| formula | space group | system | theory | remark | result |
|---|---|---|---|---|---|
| tetragonal AuCo2Zr | P4/mmm | - | ML-r²SCAN | - | imaginary part of the dielectric constant due to interband transitions at 1.5 eV 33.6 |
| tetragonal Mo2P2Sb3 | P4/mmm | - | ML-r2SCAN+rVV10 | - | imaginary part of the dielectric constant due to interband transitions at 1.25 eV 14.5 |
| wurtz-stannite CdLi2S4Sn | - | at 300 K | ML-r²SCAN | - | 50% quantile of the κ_L-weighted phonon frequency distribution 34.6 cm^-1 |
| La2Th2CdAg4S10 | P21/c | - | ML-HSE | - | estimated smallest direct gap 2.38 eV |
| copper dialuminide in contact with AlGaN2(10-10) | - | - | ML-r2SCAN with HSE06 band edges | this method failed a lab check | Schottky barrier height for holes 2.64 eV |
| rhombohedral AsAuBi2 | R-3m | - | ML-r2SCAN+rVV10 | - | −ε′/ε″ (633 nm) 2.14 |
| cubic Pd4Sn2Sr3 | P-43m | - | ML-r²SCAN | - | energy of the lowest-lying plasmon 10.2 eV |
| orthorhombic Ca2LaMoSe5 | Cmc2_1 | - | ML-r2SCAN+rVV10 | - | transverse speed of sound 2.21 km/s |